YDyK<sub>2</sub>O<sub>4</sub> (space group Cc, No. 9) was studied in ML-r2SCAN+rVV10 (remark: 4f levels left out), where its predicted band-gap deformation potential dE_g/d ln V equals -1.35 eV.

Within ML-r²SCAN, ScAgSeS (space group C2/m, No. 12) is found to have a predicted band-gap deformation potential dE_g/d ln V of 2.74 eV.

IrRhMn<sub>2</sub>Ti<sub>2</sub>Si<sub>2</sub> (space group Cc, No. 9) was studied in ML-r²SCAN, where its predicted band-gap deformation potential dE_g/d ln V equals 0.13 eV.

Sr2ZnGe2OSe6 (space group C2/c) was studied in ML-r²SCAN, where its predicted band-gap deformation potential dE_g/d ln V equals -1.22 eV.

Within ML-r2SCAN+U, Ni<sub>6</sub>Cd<sub>6</sub>Se<sub>2</sub>SF<sub>18</sub> (space group P-3m1, No. 164) is found to have a predicted band-gap deformation potential dE_g/d ln V of -2.91 eV.

Within ML-r2SCAN+U, Sn<sub>4</sub>Mn<sub>2</sub>Ti<sub>3</sub>O<sub>14</sub> (space group C2/c, No. 15) is found to have a predicted band-gap deformation potential dE_g/d ln V of 3.40 eV.

HgCa<sub>2</sub>Sb<sub>2</sub> (space group Cmc2<sub>1</sub>, No. 36) was studied in ML-r2SCAN+rVV10, where its predicted band-gap deformation potential dE_g/d ln V equals 2.32 eV.

Within ML-r2SCAN+U, GaCoZnO<sub>4</sub> (space group Imma, No. 74) is found to have a predicted band-gap deformation potential dE_g/d ln V of -2.17 eV.

Within ML-r2SCAN+U, MoNbSr<sub>2</sub>O<sub>6</sub> (space group C2/m, No. 12) is found to have a predicted band-gap deformation potential dE_g/d ln V of 2.80 eV.

Within ML-r²SCAN, ScSb<sub>3</sub>O<sub>9</sub> (space group P2<sub>1</sub>/m, No. 11) is found to have a predicted band-gap deformation potential dE_g/d ln V of -8.88 eV.

Within ML-r²SCAN, AlAs<sub>3</sub>Se<sub>6</sub> (space group P-1, No. 2) is found to have a predicted band-gap deformation potential dE_g/d ln V of 1.11 eV.

Cu2CdGeSe4 (space group Pmn21) was studied in ML-r²SCAN, where its predicted band-gap deformation potential dE_g/d ln V equals -3.27 eV.

Within ML-r2SCAN+rVV10, C<sub>2</sub>H<sub>6</sub>TeCl<sub>2</sub> (space group C2/c, No. 15) is found to have a predicted band-gap deformation potential dE_g/d ln V of 1.41 eV.

SnBi<sub>4</sub>S<sub>7</sub> (space group Cm, No. 8) was studied in ML-r2SCAN+rVV10, where its predicted band-gap deformation potential dE_g/d ln V equals 2.47 eV.

C12H14CoN4O5Te2 (space group P-1) was studied in ML-r2SCAN+rVV10, where its predicted band-gap deformation potential dE_g/d ln V equals 0.48 eV.

Rb<sub>2</sub>C<sub>3</sub>O<sub>3</sub>N<sub>3</sub>H (space group Cmcm, No. 63) was studied in ML-r²SCAN, where its predicted band-gap deformation potential dE_g/d ln V equals 0.97 eV.